# Estimates from a network trained on simulations for possibly hypothetical materials (not simulated directly)

Crystal	Space group	Theory	Poisson's ratio
Zn4Ni3Te4Mo3	Ia-3d, No. 230	ML-DFT-r2SCAN	0.31
TiCr7O12	P1	ML-r2SCAN+U	0.30
AuPd2	Fm-3m	ML-DFT-r2SCAN	0.39
Mg6Sc2Co3PdAu4	P-3m1, No. 164	ML-DFT-r2SCAN	0.30